Predictions of a model fitted to DFT for materials that may not exist.

- tetragonal YScSb (space group P4/nmm): ML-DFT-r2SCAN shear modulus 44.8 GPa
- hexagonal Y$_7$SiSeS$_7$ (space group P6$_3$/m): ML-DFT-r2SCAN shear modulus 42.9 GPa
- orthorhombic Zn$_2$BiO$_5$ (space group Imm2): ML-r2SCAN+rVV10 shear modulus 27.4 GPa
- monoclinic Ca$_2$Au$_3$Al$_4$Ge (space group Pm): ML-DFT-r2SCAN shear modulus 34.3 GPa
- orthorhombic TlCoO$_2$ (space group Cmc2$_1$): ML-DFT-r2SCAN shear modulus 14.4 GPa
- orthorhombic VO(SO$_4$)·5H$_2$O: ML-r2SCAN+U shear modulus 17.2 GPa
- orthorhombic Cu$_2$ZnGe (space group Pmm2): ML-DFT-r2SCAN shear modulus 34.0 GPa
- monoclinic RbMoF$_4$ (space group P2$_1$/c): ML-r2SCAN+U+rVV10 shear modulus 14.7 GPa